Approximate values from a learned model for materials that may not exist (not simulated directly):

At the ML-r²SCAN+rVV10 level, monoclinic KCs2InBr4 (space group P2/m, no. 10) shows an average electron effective mass of 0.62 m0. At the ML-r²SCAN level, monoclinic Li2La2AgO5 (space group C2/c, no. 15) shows an average electron effective mass of 2.73 m0. According to ML-r²SCAN+U, monoclinic CaTa8Ni3S6O18 (space group P21, no. 4) has an average electron effective mass of 3.3 m0. At the ML-r²SCAN level, GdSc8Cd14Sb7O45 (space group I41/amd) shows an average electron effective mass of 0.36 m0.